R3m germanium telluride (112̄0) deposited on F4̄3m yttrium platinum antimonide (110)
functional: ML-r2SCAN+rVV10 with HSE06 band edges
E_v(GeTe) - E_v(YPtSb): -0.38 eV